Estimates for ideal, clean interfaces

Crystal	Theory	Remark	Work of separation [J/m²]
SiO2(001) (P4_12_12)/RuGe(100)	surrogate r²SCAN+rVV10	-	1.82
Co2Si(100)/hexagonal CdSe(11-20)	surrogate r²SCAN+rVV10	this method failed a lab check: work of separation	1.89
Cr(111)/ScB2(0001)	surrogate r²SCAN+rVV10	-	5.56
WC(10-10)/Co2FeGa(100)	surrogate r²SCAN+rVV10	-	5.42
Ni(001) in contact with PbWO4(001) (scheelite type)	surrogate r²SCAN+rVV10	this method failed a lab check: a work of adhesion's change between two substrates	1.34
SrN6(011)/NaHF2(01-12)	surrogate r²SCAN+rVV10	-	0.43
IrO2(100)/TiW(111) [bcc (111)]	surrogate r²SCAN+rVV10	-	6.76
Ta2N(0001)/Mo2C(010)	surrogate r²SCAN+rVV10	-	5.69